Calculated results with some random noise added

Q: What does approximate DFT-HSE06 give for S migration by the interstitial mechanism in Y2O3 [Ia-3] (bixbyite, charge +2)?
A: The migration barrier (in all three dimensions) is 1.82 eV.